Values estimated by a neural network (not first-principles results):

monoclinic Sr$_3$Nd$_4$O$_9$ [Cc] | ML-r²SCAN+rVV10 (remark: 4f levels left out) | estimated bandgap energy 4.14 eV
glassy SiAsSbSe (atomic ratio Si:As:Sb:Se = 60:15:8:17) | an ML model of a learned potential | mass density ρ$_m$ 3.83 g cm⁻³
rhombohedral Ba$_3$Ga$_5$Au$_9$Se$_3$S$_{12}$ [R-3] | ML-DFT-r2SCAN | shear modulus G 12.2 GPa
cubic Lu$_{12}$AlGa$_3$O$_{24}$ [Ia-3], (110) surface plane | an ML model of the study of adsorption in HSE06 (starting from r²SCAN's structures) | DFT-HSE06 adsorption energy of atomic fluorine -0.26 eV
triclinic Rb$_2$Cd$_2$Cu$_4$Ge$_2$S$_9$ [P-1] | ML-DFT-r2SCAN | isotropic average of the lattice thermal conductivity tensor at 300 K without isotopic disorder (phonon Boltzmann equation, r2SCAN meta-GGA) 0.75 W/(m K)
Ca3VN3 [Cmcm], C on N's site | ML-r²SCAN with HSE06 band edges (remark: further charges may be stable) | E(1-/0) - E$_{VBM}$ 0.85 eV
InP3 on GaN(0001) | ML-r²SCAN with HSE06 band edges (remark: this method failed a lab check) | n-type barrier height 0.63 eV
monoclinic Ca$_3$AuCu$_3$ [C2/m] | ML-DFT-r2SCAN | shear modulus G 21.3 GPa
hexagonal Hf (10-10) on a tetragonal GeO$_2$ (110) substrate | ML-r²SCAN+rVV10 with HSE06 band edges (remark: this method failed a lab check) | n-type barrier height -0.08 eV
tetragonal Pt$_2$FeIn [I4/mmm] | ML-DFT-r2SCAN | bulk modulus B 189 GPa
cubic TbTeF [P2$_1$3] | ML-r²SCAN+rVV10 | bulk modulus B 74 GPa
orthorhombic Mg$_2$CdTeSe$_2$ [Cmc2$_1$], Mg diffusion via vacancies, ion charge: 2, path: the easiest | ML-r²SCAN+rVV10 on a learned potential's paths | diffusion energy barrier 0.71 eV